Rough figures, taken from calculations and perturbed at random

Formula & System & Functional & Remark & Migration energy (within the (0 0 1) plane) [eV] \\
\hline
bulk 2H-WSe2 & mobile interstitial Zr in charge state +2, unpaired electrons: 2 & approximate r2SCAN & r2SCAN's barrier changed by -0.15 eV from the smaller supercell to the larger, so it may not be converged in the cell's size & 0.55 \\